Task: estimate the ML-r²SCAN+rVV10 with HSE06 band edges result for the Pcca BiGaO3(001)/Fm-3m ZrO2(111) interface.
Answer: band offset VBM(BiGaO3) − VBM(ZrO2) 0.8 eV